Compound; Method; Remark; Young's modulus [GPa]
amorphous Co65Fe14B13Ta8; ML-DFT (r2SCAN); "a learned potential made the glass; the modulus is about 15% above a fully relaxed glass's"; 173
melt-quenched amorphous silicon aluminum potassium oxide (Si0.64Al0.3K0.06O1.76); ML-r2SCAN+rVV10; a learned potential made the glass; 69
amorphous Ta72Si18Ti10 oxide; ML-r2SCAN+rVV10; a learned potential made the glass; 87
melt-quenched amorphous Si21Mg14.8B8.9O25.4N29.9; ML-r2SCAN+rVV10; a learned potential made the glass; 141
melt-quenched amorphous Se-Ge-Sb-As (9 at.% Ge, 7 at.% Sb and 4 at.% As, balance Se); ML-r2SCAN+rVV10; a learned potential made the glass; 14
melt-quenched amorphous Fe-H (6 at.% H, balance Fe, mass density 2.424 g cm⁻³); ML-r2SCAN+rVV10; a learned potential made the glass; 187
melt-quenched amorphous (Hf0.44Zr0.34Te0.22)O2; ML-r2SCAN+rVV10; a learned potential made the glass; 107
melt-quenched amorphous barium hafnium aluminum oxide (Ba0.74Hf0.2Al0.06O1.23); ML-r2SCAN+rVV10; a learned potential made the glass; 48